Calculated results with some random noise added

At the approximate HSE06 level, the Ga–Pt complex (GaSi–PtSi) in silicon (Si) shows a complex binding energy (positive means attraction) for EF at midgap of 0.2 eV.
According to approximate HSE06, La on Hf's site next to Mg on Hf's site in HfO2 (Pca21) (remark: the host may rearrange around Mg_Hf(0)) has a complex binding energy (positive means attraction) for La_Hf⁻ + Mg_Hf⁰ ⇌ (La_Hf-Mg_Hf)⁻ of 0.91 eV.